Approximate values: calculated results with some random noise added.

As for Pb in place of Ge or Si at the interface of Si0.5Ge0.5 on Si(110) (0.6×10¹⁴ per cm²) (remark: the alloy is an ordered stand-in), the segregation energy (from the interior of Si) with approximate r²SCAN comes out at about -0.04 eV.
Checked the approximate r²SCAN segregation energy (from the interior of AlN) for substitutional B on the Al or Ga site at the AlN/GaN(0001) heterointerface (0.71×10¹⁴ per cm²) and got about -0.52 eV.
This section concerns interfacial H_i in GaAs/Ge(001) (1.55×10¹⁴ per cm²) (remark: another sort of site lies lower), whose segregation energy (from the interior of Ge) in approximate HSE06 is about -0.12 eV.
Approximate r²SCAN | interstitial Cu at the Si/Si0.75Ge0.25(001) interface (1.66×10¹⁴ per cm²) (remark: the alloy is an ordered stand-in) | segregation energy (from the interior of Si0.75Ge0.25) | -0.1 eV
Density functional theory with approximate r²SCAN puts the segregation energy (from the interior of Ge) for Li as an interstitial at the interface of Ge on Si(110) (1.59×10¹⁴ per cm²) at 0.04 eV.
Method: approximate HSE06; property: segregation energy (from the interior of Ge); structure: interstitial copper at the interface of germanium grown on (111)-oriented silicon (1.95×10¹⁴ per cm²) (remark: another sort of site lies lower); value: -0.47 eV.
In the approximate r²SCAN description of In substituting for Ge or Si at the Si0.5Ge0.5/Si(001) heterointerface (1.69×10¹⁴ per cm²) (remark: the alloy is an ordered stand-in), the segregation energy (from the interior of Si0.5Ge0.5) is about 0.07 eV.
